| compound | symmetry | case | method | remark | result |
|---|---|---|---|---|---|
| GaBa3BP3N9 | P3m1 | - | ML-r²SCAN | - | dimensionless Fröhlich hole–phonon coupling constant 3.2 |
| CoAl3 | P-6m2 | - | ML-r²SCAN | - | maximum phonon frequency 431 cm-1 |
| NaLiP2O6 | C2/c | - | ML-r²SCAN | - | energy separation between the two highest valence bands 0.005 eV |
| La2IrCoAc | I-4m2 | - | ML-r²SCAN | - | solar-weighted absorptance of an optically thick sample 43.3 % |
| Ga3AlP4 | P-43m | Al vacancy, in the growth that favours it most | ML-r²SCAN with HSE06 band edges | further charges may be stable | defect formation energy of the -1 charge state for E_F at the valence band edge 4.69 eV |
| Au3Co2Hf3 | P-62m | - | ML-r²SCAN | - | elastic stiffness C44 76.3 GPa |
| Ti4NiGeRu5 | P-4m2 | - | ML-r²SCAN | - | DOS(E_F) 0.255 per eV per atom |
| Mn3MgZn4 | I-4m2 | - | ML-r²SCAN | - | elastic stiffness C66 47.9 GPa |